Estimates for ideal, clean interfaces

estimated r2SCAN+rVV10 predicts that a Ti$_{5}$Si$_{3}$(10$\bar{1}$1)/Pd(110) stack has a work of separation of 4.99 J/m². estimated r2SCAN+rVV10 predicts that a Gd$_{2}$BiO$_{2}$(001)/CaMg$_{2}$As$_{2}$(10$\bar{1}$1) stack (remark: this method failed a lab check: work of separation) has a work of separation of 1.06 J/m². estimated r2SCAN+rVV10 predicts that a TbAs(100)/WB(001) stack has a work of separation of 1.95 J/m². estimated r2SCAN+rVV10 predicts that Fm-3m Co2MnGa(110) on Pm-3n Mo3Ge(110) has a work of separation of 4.7 J/m². estimated r2SCAN+rVV10 predicts that a Ra(110)/AuSn$_{4}$(001) stack has a work of separation of 1.44 J/m². estimated r2SCAN+rVV10 gives R-3m KPrO2(10-14) on P42/nmc ZrO2(001) a work of separation of 1.1 J/m². estimated r2SCAN+rVV10 predicts that a Nb$_{3}$Se$_{4}$(10$\bar{1}$0)/ScNiSb(110) stack (remark: this method failed a lab check: work of separation) has a work of separation of 1.28 J/m². estimated r2SCAN+rVV10 gives a Sm(0001)/InAs(110) stack (remark: this method failed a lab check: work of separation) a work of separation of 1.89 J/m². estimated r2SCAN+rVV10 gives a NiB(111)/CdBr$_{2}$(0001) stack (remark: this method failed a lab check: work of separation) a work of separation of 0.28 J/m². estimated r2SCAN+rVV10 gives Li(110) in contact with antifluorite-structured Na$_{2}$O(111) (remark: this method failed a lab check: a work of adhesion's change between two substrates) a work of separation of 0.62 J/m². estimated r2SCAN+rVV10 gives Pm-3m ZrIr3(111) on R-3m Y2C(0001) a work of separation of 3.62 J/m². estimated r2SCAN+rVV10 predicts that a PdSi(011)/Au(111) stack has a work of separation of 2.44 J/m².